CaZr4O12 [P2/m] was studied in ML-r2SCAN, where its predicted band gap equals 2.72 eV.
an Y3TaO7(010)/BaTe(100) heterostructure was studied in ML-r2SCAN+rVV10 with HSE06 band edges, where its valence band lineup (Y3TaO7 measured from BaTe) equals -2.12 eV.
An antimony-for-germanium substitution (SbGe) in Cu2HgGeSeS3 [Cm] was studied in ML-HSE06 (remark: further charges may be stable), where its (0/+) donor level above the valence band equals 0.87 eV.
Within ML-r2SCAN, Ce4Pu8Zr3O30 [P4/mmm] is found to have an effective mass of electrons of 12.9 m₀.
Within ML-r2SCAN, GaAsS4 [I-4] is found to have a directionally averaged lattice thermal conductivity κl at 300 K for a monoisotopic composition (Peierls–Boltzmann equation, r2SCAN) of 5.4 W/(m K).
Within ML-r2SCAN, the (01-12) surface of Zr2Si3Os [R-3] is found to have a γ_surf of 1.74 J/m².
Within ML-r2SCAN+rVV10 with HSE06 band edges, Pt(111)/MgTiO3(10−14) is found to have a Schottky barrier Φn of 1.90 eV.
amorphous Al2O3-GeO2-Lu2O3 (molar ratio 55.5:31.9:12.6) was studied in ML-r2SCAN (remark: a learned potential made the glass), where its static relative permittivity εr equals 9.6.